Output of a DFT surrogate for possibly hypothetical materials:

Crystal  Space group  Theory  Mean linear thermal expansion coefficient at 300 K from r2SCAN [10⁻⁶/K]
Na$_7$Te$_8$Ba$_9$  R$\bar{3}$m  ML-r2SCAN, quasi-harmonic to first order  22